# Learned estimates of DFT results for materials that may not exist

ML-r2SCAN+U run on Ba3NiCr4O12 (Cm) finished: hole effective mass m_h* = 8.2 m0
ML-r2SCAN+rVV10 run on Sr3InP3 (Pnma) finished: hole effective mass m_h* = 0.69 m0
ML-r2SCAN run on AgNbO3 (silver niobate) (Fd-3m) finished: hole effective mass m_h* = 3.16 m0
ML-r2SCAN+U run on CaV2O2F6 (Pmn21) finished: hole effective mass m_h* = 15.0 m0
ML-r2SCAN run on Sr4V6Zn4O23 (P21/c) finished: hole effective mass m_h* = 13.8 m0
ML-r2SCAN+rVV10 run on RuTeSe (Pbca) finished: hole effective mass m_h* = 1.15 m0
ML-r2SCAN+U run on CaAl4O8 (P-1) finished: hole effective mass m_h* = 4.3 m0
ML-r2SCAN+rVV10 run on CaMg2BiP (P3m1) finished: hole effective mass m_h* = 0.40 m0
ML-r2SCAN+U run on KCo2P3O10 (P-1) finished: hole effective mass m_h* = 17.7 m0
ML-r2SCAN run on Mg3ZnTe3SeS16 (P2/c) finished: hole effective mass m_h* = 1.56 m0
ML-r2SCAN run on NaSb(HfO3)2 (P21/c) finished: hole effective mass m_h* = 2.34 m0
ML-r2SCAN+U run on Mn2TbO5 (P63/mcm) finished: hole effective mass m_h* = 2.91 m0
ML-r2SCAN run on K2MnSi3O9·H2O (P212121) finished: hole effective mass m_h* = 27.1 m0
ML-r2SCAN+rVV10 run on Rb4LaBCl10 (P21/m) finished: hole effective mass m_h* = 9.2 m0
ML-r2SCAN+rVV10 run on PdB2S4O16 (P-1) finished: hole effective mass m_h* = 22.1 m0
ML-r2SCAN run on KNa4LiAlAs3 (P-1) finished: hole effective mass m_h* = 1.78 m0
ML-r2SCAN run on CuCa2GaSe4 (P21) finished: hole effective mass m_h* = 1.24 m0
ML-r2SCAN run on Ba3SiN3H (C2/c) finished: hole effective mass m_h* = 2.37 m0
ML-r2SCAN+U run on stillwellite (CeSiBO5) (P31) finished: hole effective mass m_h* = 39 m0
ML-r2SCAN+rVV10 run on Na2SnI4 (Cmmm) finished: hole effective mass m_h* = 1.41 m0
ML-HSE06 with spin-orbit coupling where it matters, averaged at 300 K, over all directions run on NaAlS2 (C2/c), carriers: holes finished: HSE06 mean hole effective mass m_h* = 1.78 m0
ML-r2SCAN run on SrTe3O6 (Cmmm) finished: hole effective mass m_h* = 1.59 m0
ML-r2SCAN, averaged at 300 K, over all directions run on Ag2RhAlO4 (P-3m1) finished: average effective mass of holes = 3.02 m0
ML-r2SCAN+rVV10 run on C6H6AgLiO4 (R3m) finished: hole effective mass m_h* = 4.3 m0